ML-r2SCAN+rVV10 gives monoclinic Te2O5(001) on top of tetragonal PtS(101) (remark: this method failed a lab check) a work of separation of 0.78 J/m².
ML-r2SCAN+rVV10 gives α-CaF2(111) on top of t-ZrO2(001) (remark: this method failed a lab check) a work of separation of 1.33 J/m².
ML-r2SCAN+rVV10 predicts that cubic SrO(100) on top of rhombohedral Ba2NF(0001) (remark: this method failed a lab check) has a work of separation of 0.52 J/m².
ML-r2SCAN+rVV10 gives B1 KF(100) on top of orthorhombic CoAsS(010) (remark: this method failed a lab check) a work of separation of 0.26 J/m².
ML-r2SCAN+rVV10 predicts that CuAu-type NbIr(110) on top of cubic PbSe(100) (remark: this method failed a lab check) has a work of separation of 2.26 J/m².
ML-r2SCAN+rVV10 predicts that Cmc21 Zn2PN3(100) on P-3m1 HfS2(0001) (remark: this method failed a lab check) has a work of separation of 0.42 J/m².
ML-r2SCAN+rVV10 gives Fddd TiSi2(010) on Cmc21 K2S3(010) (remark: this method failed a lab check) a work of separation of 1.53 J/m².
ML-r2SCAN+rVV10 gives Fm-3m RbI(110) on P63/mmc Zr2InN(0001) (remark: this method failed a lab check) a work of separation of 0.87 J/m².
ML-r2SCAN+rVV10 predicts that cubic HoTe(100) on top of cubic PbTe(110) (remark: this method failed a lab check) has a work of separation of 0.77 J/m².
ML-r2SCAN+rVV10 predicts that hexagonal MoS2(0001) on top of MgP2(100) [P21/c] (remark: this method failed a lab check) has a work of separation of 0.35 J/m².
ML-r2SCAN+rVV10 gives zircon TbVO4(110) on top of SnSe(100) [Pnma] (remark: this method failed a lab check) a work of separation of 0.32 J/m².
ML-r2SCAN+rVV10 predicts that Ia-3 Mg3P2(110) on Fm-3m BaSe(100) (remark: this method failed a lab check) has a work of separation of 0.57 J/m².
ML-r2SCAN+rVV10 gives monoclinic HfS3(001) on top of tetragonal TbPO4(110) (remark: this method failed a lab check) a work of separation of 0.31 J/m².
ML-r2SCAN+rVV10 gives hexagonal perovskite Ba5Nb4O15(0001) on top of t-ZrO2(101) (remark: this method failed a lab check) a work of separation of 0.68 J/m².
ML-r2SCAN+rVV10 gives tetragonal TiAl3(001) on top of trigonal Si3N4(10-10) (remark: this method failed a lab check) a work of separation of 2.98 J/m².
ML-r2SCAN+rVV10 gives rhombohedral PdCoO2(01-12) on top of tetragonal HfH2(112) (remark: this method failed a lab check) a work of separation of 2.91 J/m².